Machine-learning estimates, not calculations

Bi2O2Se(103) deposited on LaYO3(100)
functional: ML-r²SCAN+rVV10
interface separation energy: 1.16 J m-2

Ac(100) deposited on LiPd(10-11)
functional: ML-r²SCAN+rVV10
interface separation energy: 1.9 J m-2

NbC(100) deposited on Cd(10-11)
functional: ML-r²SCAN+rVV10
interface separation energy: 1.29 J m-2

TaRu(110) deposited on RbDyO2(0001)
functional: ML-r²SCAN+rVV10
remark: this method failed a lab check: work of separation
interface separation energy: 0.38 J m-2